For the model, LiGe3BO8 gets an ML-estimated refractive index of 1.7.